The numbers that follow are not calculations or measurements: all are machine-learned estimates of what the specified method would give. Some random noise has been added.

[ML-DFT-r2SCAN] The segregation energy (final minus initial energy as the dopant leaves the semiconductor interior for the best interface site) for C occupying one Si site at the ZrMo<sub>2</sub>/Si(111) interface (remark: an idealized interface) is about -0.36 eV.
With the ML-DFT-r2SCAN functional, the best-site segregation energy for an extra S atom between lattice sites at the interface of Al on SiGe(110) (remark: an idealized interface) works out to about -1.5 eV.
For Mo<sub>3</sub>Ge (A15) on Ge(001) with a single Ta interstitial at the interface (remark: an idealized interface), the dopant segregation energy (best interface site relative to the semiconductor interior, negative if the interface is preferred) at the ML-DFT-r2SCAN level of theory is -3.2 eV.
At the ML-DFT-r2SCAN level, the bulk-to-interface transfer energy (dopant energy at the best interface site minus that in the semiconductor) for an interstitial Cu atom located at the Si(110)/Na (bcc) boundary (remark: an idealized interface) is about -1.5 eV.
If ML-DFT-r2SCAN is used for an extra Zr atom between lattice sites where Er<sub>5</sub>Si<sub>3</sub> meets Si(111) (remark: an idealized interface), the resulting dopant segregation energy (positive if the dopant prefers the semiconductor interior to every interface site) is -2.63 eV.
Going by ML-DFT-r2SCAN, the interface segregation energy (lowest-energy interface site minus semiconductor bulk site) for the Sc interstitial where Nb<sub>3</sub>Pt meets Si(001) (remark: an idealized interface) should be -2.6 eV.
ML-DFT-r2SCAN puts the interface segregation energy (lowest-energy interface site minus semiconductor bulk site) for the O interstitial at the interface that Si(111) forms with Os (remark: an idealized interface) at -0.4 eV.
For the AuGa/SiGe(110) interface with one Ag atom in an interstitial position (remark: an idealized interface), ML-DFT-r2SCAN gives the dopant segregation energy (best interface site relative to the semiconductor interior, negative if the interface is preferred) as -2.6 eV.
For the interface segregation energy (referenced to the dopant inside the semiconductor, negative if the best interface site attracts it) of the H_i defect placed at the IrSi (MnP type)-on-SiGe(001) interface (remark: an idealized interface), ML-DFT-r2SCAN yields about -1.0 eV.
The ML-DFT-r2SCAN segregation energy per atom (most stable interface position minus a position inside the semiconductor) for interstitial Pd at the ErGa<sub>3</sub> (relaxed from COD 1525486)/Ge(001) interface (remark: an idealized interface) is -3.09 eV.
We report the ML-DFT-r2SCAN segregation energy (negative when the best interface site is more stable than a site inside the semiconductor) for the Mo_i defect at the buried interface of Ti<sub>3</sub>Sb-covered Si(001) (remark: an idealized interface) as -2.3 eV.
System: a single vanadium interstitial at the interface that Si(001) forms with Sr (remark: an idealized interface); functional: ML-DFT-r2SCAN; best-site segregation energy (interface minus semiconductor interior): about -1.5 eV.
For the Nb<sub>3</sub>Ge (A15)/Si(001) heterointerface hosting the Ta_i defect (remark: an idealized interface), the interfacial segregation energy expected from ML-DFT-r2SCAN is about -2.5 eV.
Using ML-DFT-r2SCAN, we find that the segregation energy (minimum dopant energy over interface sites minus its energy within the semiconductor) for the Na_i defect where Tl (hcp) meets Si(001) (remark: an idealized interface) is about -2.2 eV.
In this work, the segregation energy (best interface site versus semiconductor bulk, negative values favour pile-up) for N on a host lattice site located at the SiGe(001)/a-Ti<sub>0.8</sub>B<sub>0.2</sub>O<sub>1.63</sub>N<sub>0.18</sub> boundary (remark: an idealized interface; a learned potential made the glass) at the ML-DFT-r2SCAN level is about -1.7 eV.
